Learned estimates of DFT results for real and hypothetical materials.

Q: What does ML-HSE06 + spin-orbit coupling give for the Al0.3125Ga0.6875As0.8125P0.1875/Si heterojunction, (110) orientation, at the in-plane lattice constant of Ge?
A: The predicted first layer's gap is 1.80 eV.

Q: What does ML-HSE06 + spin-orbit coupling give for the Al0.0625Ga0.9375As0.3125P0.6875/In0.4375Ga0.5625As0.9375P0.0625 heterojunction, (001) orientation, at the in-plane lattice constant of GaAs?
A: The predicted first layer's gap is 1.71 eV.

Task: estimate the ML-HSE06 + spin-orbit coupling result for the Ge0.15625Si0.84375/Ga0.125In0.875As heterojunction, (110) orientation, at the in-plane lattice constant of GaSb.
Answer: predicted first layer's gap 0.150 eV

Task: estimate the ML-HSE06 + spin-orbit coupling result for the Al0.1875Ga0.8125As0.875P0.125/AlP0.3125As0.6875 heterojunction, (001) orientation, at the in-plane lattice constant of GaAs.
Answer: predicted first layer's gap 1.63 eV

Task: estimate the ML-HSE06 + spin-orbit coupling result for the Sn0.0625Ge0.9375/Ge0.28125Si0.71875 heterojunction, (001) orientation, at the in-plane lattice constant of Si0.25Ge0.75.
Answer: predicted first layer's gap 0.514 eV

Q: What does ML-HSE06 + spin-orbit coupling give for the In0.125Al0.875As0.5P0.5/GaSb0.0625As0.9375 heterojunction, (001) orientation, at the in-plane lattice constant of GaAs?
A: The predicted first layer's gap is 1.98 eV.

Q: What does ML-HSE06 + spin-orbit coupling give for the GaAs/In0.125Al0.75Ga0.125P heterojunction, (110) orientation, at the in-plane lattice constant of InP?
A: The predicted first layer's gap is 0.529 eV.

Q: What does ML-HSE06 + spin-orbit coupling give for the In0.25Al0.125Ga0.625As/Ge0.1875Si0.8125 heterojunction, (001) orientation, at the in-plane lattice constant of GaAs?
A: The predicted first layer's gap is 1.13 eV.

Task: estimate the ML-HSE06 + spin-orbit coupling result for the GaSb0.4375P0.5625/GaSb0.1875P0.8125 heterojunction, (110) orientation, at the in-plane lattice constant of GaAs.
Answer: predicted first layer's gap 1.15 eV

Task: estimate the ML-HSE06 + spin-orbit coupling result for the Ga0.875In0.125As/Sn0.125Ge0.875 heterojunction, (001) orientation, at the in-plane lattice constant of ZnS0.3125Te0.6875.
Answer: predicted first layer's gap 0.69 eV

Q: What does ML-HSE06 + spin-orbit coupling give for the HgSe/GaSb0.4375As0.5625 heterojunction, (001) orientation, at the in-plane lattice constant of GaAs?
A: The predicted first layer's gap is 0.270 eV.

Q: What does ML-HSE06 + spin-orbit coupling give for the Si/Ge0.1875Si0.8125 heterojunction, (001) orientation, at the in-plane lattice constant of Si0.03Ge0.97?
A: The predicted first layer's gap is 0.480 eV.

Task: estimate the ML-HSE06 + spin-orbit coupling result for the In0.25Ga0.75As0.625P0.375/GaSb0.125As0.875 heterojunction, (001) orientation, at the in-plane lattice constant of InP.
Answer: predicted first layer's gap 0.86 eV

Task: estimate the ML-HSE06 + spin-orbit coupling result for the In0.4375Ga0.5625As0.4375Sb0.5625/GaSb heterojunction, (001) orientation, at the in-plane lattice constant of GaAs.
Answer: predicted first layer's gap 0.367 eV

Q: What does ML-HSE06 + spin-orbit coupling give for the In0.6875Al0.3125As0.4375P0.5625/GaSb0.25As0.75 heterojunction, (001) orientation, at the in-plane lattice constant of GaAs0.375Sb0.625?
A: The predicted first layer's gap is 1.41 eV.

Q: What does ML-HSE06 + spin-orbit coupling give for the Ge0.40625Si0.59375/Ge0.25Si0.75 heterojunction, (001) orientation, at the in-plane lattice constant of Ge?
A: The predicted first layer's gap is 0.60 eV.

Q: What does ML-HSE06 + spin-orbit coupling give for In0.75Ga0.25P/In0.0625Al0.9375As on InAs0.8125P0.1875(110)?
A: The predicted first layer's gap is 0.73 eV.

Task: estimate the ML-HSE06 + spin-orbit coupling result for the Ga0.75In0.25As/Al0.375Ga0.625As0.25P0.75 heterojunction, (001) orientation, at the in-plane lattice constant of In0.125Al0.875As.
Answer: predicted first layer's gap 0.91 eV

Task: estimate the ML-HSE06 + spin-orbit coupling result for the Ga0.9375In0.0625Sb/GaSb heterojunction, (001) orientation, at the in-plane lattice constant of GaSb.
Answer: predicted first layer's gap 0.500 eV

Q: What does ML-HSE06 + spin-orbit coupling give for the Al0.9375In0.0625P/In0.1875Al0.0625Ga0.75As0.375P0.625 heterojunction, (001) orientation, at the in-plane lattice constant of InP?
A: The predicted first layer's gap is 1.48 eV.

Task: estimate the ML-HSE06 + spin-orbit coupling result for the In0.25Ga0.75As0.0625Sb0.9375/In0.5625Al0.1875Ga0.25As0.8125Sb0.1875 heterojunction, (001) orientation, at the in-plane lattice constant of Al0.8125Ga0.1875Sb.
Answer: predicted first layer's gap 0.322 eV

Q: What does ML-HSE06 + spin-orbit coupling give for the Si0.40625Ge0.53125Sn0.0625/InP heterojunction, (001) orientation, at the in-plane lattice constant of GaSb?
A: The predicted first layer's gap is 0.164 eV.

Q: What does ML-HSE06 + spin-orbit coupling give for GaAs/In0.75Al0.25As0.9375Sb0.0625 on InAs(001)?
A: The predicted first layer's gap is 0.283 eV.

Task: estimate the ML-HSE06 + spin-orbit coupling result for the CdTe0.9375Se0.0625/In0.75Al0.25As0.375Sb0.625 heterojunction, (001) orientation, at the in-plane lattice constant of CdTe.
Answer: predicted first layer's gap 1.16 eV